| Formula | Space group | System | Method | Remark | Result |
|---|---|---|---|---|---|
| Cu7VSr2S3 | No. 119 | (001) surface plane | ML-r2SCAN meta-GGA | - | specific surface energy 0.7 J/m2 |
| AgPdFe2 | No. 123 | - | ML-r2SCAN meta-GGA | - | plasma energy ħω_p (r2SCAN) 6.4 eV |
| Rh (111) in contact with Ti2N (111) (anti-rutile structure) | - | - | ML-r²SCAN+rVV10 | this method failed a lab check | work of separation 4.4 J/m2 |
| NaAsS2 | C2/c | - | ML-r²SCAN+rVV10 | - | effective hole mass 0.9 m₀ |
| Sn2TeS3 | No. 12 | - | ML-r²SCAN+rVV10 | - | electron band mass 0.5 m₀ |
| C12H6N4O2S | No. 2 | (10-1) surface plane, from the bulk band edges | ML-HSE06 hybrid DFT | - | ionisation energy 5.9 eV |
| Cd2SeTe (001)/TiRu interface | - | - | ML-r2SCAN meta-GGA | - | interfacial energy γ 0.8 J/m2 |
| melt-quenched amorphous 62.6B2O3·37.4MgO | - | - | ML-r²SCAN+rVV10 | a learned potential made the glass | density ρ 2.2 g/cc |
| melt-quenched amorphous Ga24Ge60Te16 | - | - | ML-HSE06 hybrid DFT | a learned potential made the glass | predicted band gap excluding tail states 1.6 eV |
| InTa2 | No. 72 | (121) surface plane | ML-r2SCAN meta-GGA | - | work function 4.3 eV |
| Sn2TiO4 | No. 135 | C-on-O substitution (CO), under the most favorable growth conditions for the defect | ML-r²SCAN with HSE06 band edges | further charges may be stable | defect formation energy at mid-gap 3.5 eV |
| C14H14N2O2S | No. 2 | (010) surface plane | ML-r²SCAN+rVV10 | - | specific surface energy 0.1 J/m2 |